Estimates, from a fitted model

For each compound: ML-estimated energy of formation [eV/atom]; ML-estimated volume modulus [GPa]; ML-estimated maximum zone-centre phonon frequency [THz]; ML-estimated room-temperature thermal conductivity [W/(m K)]; ML-estimated atomic volume Ω [Å³ per atom]
SCN: 0.50 8.4 74.7 4.5 17.9
Rb2Ba2S2O7: -2.41 39.8 30.0 1.3 18.0
P2S5 (phosphorus pentasulfide): -0.24 10.4 18.9 3.6 25
Cs2RbErCl6: -2.50 17.8 8.33 0.69 35
Pnma Sr2ZrF8: -4.17 62 17.1 1.6 13.6
Li6LaFeB2O9: -2.55 96 36.8 3.0 9.9
Li6PrGa2N5: -0.79 96 21.6 3.2 10.6
CaPd: -0.66 62 4.90 120 22